Formula, Symmetry, System, Method, Remark, Transition level above valence band (+1/0) [eV]
BaZnSnS₄, Fdd2, Bi(Sn) defect, ML-HSE06 hybrid DFT, further charges may be stable, 1.50
K₆H₂ClF₃, C2/m, V(H) defect, ML-r2SCAN with HSE06 band edges, further charges may be stable, 3.10
PtS-type platinum monoxide, -, Hᵢ defect, ML-HSE06 hybrid DFT, further charges may be stable, 1.01
ScSbO₄, I4₁md, Mg(Sc) defect, ML-HSE06 hybrid DFT, further charges may be stable, 0.01
CsSc2SbTe2, P-3m1, Nd on Cs's site, ML-r2SCAN+rVV10 with HSE06 band edges, further charges may be stable; 4f levels left out, 0.57
TlLuTe₂, R-3m, Lu(Tl) defect, ML-r2SCAN+rVV10 with HSE06 band edges, further charges may be stable, 0.86
ordered Ga₀.₅In₀.₅P, R3m, Inᵢ defect, ML-r2SCAN with HSE06 band edges, further charges may be stable, 1.55
gallium(II) selenide, R3m, F(Se) defect, ML-DD-RSH-CAM, further charges may be stable, 1.03
Sr₂ZnS₃, Pnma, Al(Zn) defect, ML-r2SCAN with HSE06 band edges, further charges may be stable, 3.20
Na₂IrH₅, Pnma, Liᵢ defect, ML-r2SCAN with HSE06 band edges, further charges may be stable, 3.67
rhodium diarsenide, P2₁/c, O(As) defect, ML-HSE06 hybrid DFT, further charges may be stable, 0.30
AgBiO₂, R-3m, Oᵢ defect, ML-HSE06 hybrid DFT, further charges may be stable, 0.35
Y₃Bi₅O₁₂, P-3m1, V(O) defect, ML-HSE06 hybrid DFT, further charges may be stable, 2.34
Li₂VF₆, P4₂/mnm, Vac(F) defect, ML-r2SCAN with HSE06 band edges, further charges may be stable, 2.08
LuGa₁₁Al₄P₁₆, I-42m, Al(Lu) defect, ML-DD-RSH-CAM, further charges may be stable, 0.01
Sr₂O(SO₄), C2/m, Sᵢ defect, ML-HSE06 hybrid DFT, further charges may be stable, 2.41